crystal & space group & case & functional & formation energy [eV] \\
\hline
Hf$_2$B$_2$O$_7$ & P$\bar{1}$, triclinic & neutral V$_{\mathrm{O}}$ defect, O-rich & ML-r2SCAN & 6.2 \\